Surrogate-model predictions

We ran estimated HSE06 on substitutional Nb on the Zr site as a nearest neighbour of B substituting for Zr in baddeleyite (ZrO2) and found that its binding energy evaluated at the host's own trapped hole's level is 0.02 eV.
When B on Ge's site next to Li on Ge's site in diamond-cubic Ge (Fd-3m) is calculated with ML-estimated HSE06, the neutral binding energy is 0.23 eV.
When a pair made of vanadium in an interstitial position and a Zr-on-Si substitution in beta-Si3N4 (P63/m, #176) is calculated with ML-predicted HSE06 (remark: shallow levels aren't counted), the trap level Et − Ev (2+/+) is 2.08 eV.
When the C_O–V_O complex in the +2 charge state in hexagonal La2O3 is calculated with estimated r2SCAN, the rate-limiting migration barrier is 0.98 eV.
When Si on the As site paired with interstitial Mn in zinc-blende GaAs is calculated with estimated HSE06, the binding energy (positive if they attract) (Si_As(-1) + Mn_i(0) → Si_As–Mn_i(-1)) is 0.19 eV.
When Re on the Hf sublattice and substitutional C on the O site on neighbouring sites in m-HfO2 is calculated with ML-estimated HSE06 (remark: shallow levels aren't counted), the -1/-2 thermodynamic level (from VBM) is 4.76 eV.
When the Au_C-H_i complex in 4H-SiC (P63mc) is calculated with ML-HSE06 (remark: shallow levels aren't counted), the thermodynamic +2/+1 level above the valence band is 0.28 eV.
When Si_int(0) in WSe2 (P63/mmc) (bulk 2H) is calculated with surrogate r2SCAN, the kinetic barrier to long-range diffusion is 1.03 eV.
When the nearest-neighbour pair of the Si-on-Al substitution and a single Te atom replacing O in alpha-Al2O3 (R-3c) is calculated with ML-HSE06, the binding energy (positive if they attract) (Si_Al(+1) + Te_O(+2) → Si_Al–Te_O(+3)) is -0.42 eV.
When migration of the vanadium interstitial in rutile germanium oxide (+5 charge state) is calculated with surrogate HSE06 hybrid DFT, the migration barrier is 0.89 eV.
When Sc occupying one Ga site paired with the Cr interstitial at nearest-neighbour distance in wurtzite GaN (P63mc) is calculated with ML-predicted HSE06, the binding energy (positive if they attract) (Sc_Ga(0) + Cr_i(+3) → Sc_Ga–Cr_i(+3)) is 0.27 eV.
When S at an As site beside Ge replacing an In atom in CuAu-I ordered InGaAs2 (P-4m2) (an ordered alloy) is calculated with ML-estimated HSE06, the reaction energy gain for Ge_In(+1) + S_As(+1) → Ge_In–S_As(+2) is -0.56 eV.
When Fe on Al's site next to a vacancy of Al in wurtzite AlN is calculated with ML-estimated HSE06, the binding energy for Fe_Al(0) + v_Al(0) → Fe_Al–v_Al(0) is 0.27 eV.
We ran ML-HSE06 on an In atom occupying a Ga site beside B at a Ga site in monoclinic Ga2O3 and found that its neutral binding energy is 0.16 eV.
We ran estimated HSE06 on the Ga-on-La substitution in the first coordination shell of a vacancy on the Al sublattice in rhombohedral LaAlO3 and found that its binding energy of the +1 complex is 0.73 eV.
When Fe at a Si site paired with Mg at a Zr site in zircon, ZrSiO4 is calculated with estimated HSE06, the charge-conserving binding energy for Fe_Si(+1) + Mg_Zr(0) → Fe_Si–Mg_Zr(+1) is 0.72 eV.
When substitutional sulfur on the oxygen sublattice next to an O_i interstitial in anatase TiO2 is calculated with surrogate HSE06 (remark: shallow levels aren't counted), the transition level above valence band (+2/0) is 2.42 eV.
When Br(i) in charge state -1 in BAs (F-43m) (zinc-blende) is calculated with estimated r2SCAN, the migration barrier is 1.55 eV.
We ran estimated HSE06 on a Fe_i interstitial beside carbon at a nitrogen site in cubic BN and found that its binding energy evaluated at mid-gap is 1.49 eV.
When a nearest-neighbor pair of lithium in place of one hafnium atom and substitutional barium on the hafnium sublattice in HfZrO4 (Pc) (an ordered alloy) is calculated with surrogate HSE06, the charge-neutral pair binding energy is 1.97 eV.
When the La_Ga-Sn_In pair in InGaZnO4 (P2/m) (an ordered alloy) is calculated with estimated HSE06, the binding energy in the neutral charge state is 0.07 eV.
When migration of interstitial germanium in BeO (P63mc) (wurtzite, charge +2) is calculated with estimated HSE06, the migration enthalpy is 1.31 eV.
When Se_O + V_O complex, q = +2 in SiO2 (α-quartz) is calculated with ML-HSE06, the long-range migration barrier is 3.85 eV.
When the La_Mg-Co_i complex in MgO (Fm-3m) is calculated with ML-predicted HSE06, the Fermi-level-dependent binding energy at the conduction band's bottom is 0.91 eV.
We ran ML-HSE06 on the P-on-In substitution next to an extra C atom between lattice sites in bixbyite In2O3 (Ia-3) and found that its binding energy in the neutral charge state is 2.65 eV.
When a nearest-neighbor pair of O replacing a Si atom and an Au_Si substitution in diamond cubic Si (Fd-3m) is calculated with ML-HSE06, the charge-neutral pair binding energy is 2.1 eV.
When Sn occupying one Sr site and Cl on the O sublattice side by side in tetragonal SrTiO3 is calculated with ML-estimated HSE06, the binding energy (positive if they attract) (between neutral defects) is 0.14 eV.
When the V_C defect paired with substitutional In on the C site at nearest-neighbour distance in C (Fd-3m) is calculated with ML-HSE06 (remark: shallow levels aren't counted), the transition level for -2/-3 relative to the VBM is 4.32 eV.
We ran ML-estimated r2SCAN on Hf on the Rh site paired with a Rh vacancy in Rh (fcc) and found that its energy barrier for diffusion (excluding formation) is 1.94 eV.
When Be on Al's site next to Ni on Al's site in cubic AlAs is calculated with ML-estimated HSE06 (remark: shallow levels aren't counted), the transition level above valence band (-1/-2) is 0.98 eV.
When the nearest-neighbour configuration of one C atom in an interstitial position and one P atom in place of a host O atom in bixbyite Y2O3 is calculated with estimated HSE06, the pair binding energy (P_O(0) + C_i(+1) → P_O–C_i(+1)) is 2.58 eV.
We ran ML-estimated HSE06 on the Sn_Mo-V_S pair in 2H-MoS2 (remark: shallow levels aren't counted) and found that its transition level below conduction band (0/-1) is 1.3 eV.